Estimates, from a fitted model

ML-estimated bulk modulus B [gigapascals]:
Ba2CrO6Re 160
Ce3DyH3O9 120
Al0.8Fe0.2O2H 140
Nb7.2Ni5.8 210
Mn0.9Fe0.1Te3 32
Rb1.95Cu0.05Cs14Pr3O14 29
CoO3Sc 220
HfO3Zn (R-3, no. 148) 180
V0.62Ni0.38 200
Bi3Br3EuI2S3 24
LaFeSbO0.9F0.1 77
Gd3Cu4Sn3.96Ge0.04 80
Zr0.92Ce0.08O2 (P42/nmc) 170
Ti0.8Na0.2FeH1.9 120
Ti0.15V0.85O0.927 190
Zn0.17Kr0.83 6.0
CdZn(GeO3)2 120
H2O2Sr 32
Ta2AlC0.2Si0.8 200
S2O5 9
Ru3Si7 190
Mn3Ge0.99Si0.01 68
Ti3N4 250
Au2CPt2Y 170